Estimates, from a fitted model

Working with molybdenum tetrafluoride? Remember its ML-estimated thermal conductivity κ is 0.0417 W/(cm K).
Property summary for GdSiGePd₂ (I4/mmm, No. 139): ML-estimated lattice constant c, 10.4 Å.
Short answer: ML-estimated formation enthalpy of Sr3W2N6 is -0.99 eV per atom.
Short answer: ML-estimated bulk modulus of SnBiSe₂Cl is 46 gigapascals.